Output of a DFT surrogate for real and hypothetical materials

| formula | functional | remark | barrier height for holes going from Si$_{0.46875}$Ge$_{0.53125}$ to AlAs$_{0.75}$Sb$_{0.25}$ [eV] |
|---|---|---|---|
| Si$_{1-x}$Ge$_x$ (x = 0.53125)/AlAs$_{1-x}$Sb$_x$ (x = 0.25) heterostructure grown on GaAs(001) | ML-HSE06 + spin-orbit coupling | this method failed a lab check | 0.35 |